Estimated by a model fitted to DFT

formula  method  work of separation [J/m²]
P42/mnm Ti2N(110) on I4/m Hf5Te4(110)  ML-predicted r2SCAN+rVV10  2.19
fcc Al(100)/trigonal ZrTe$_{2}$(0001) junction  ML-predicted r2SCAN+rVV10  0.52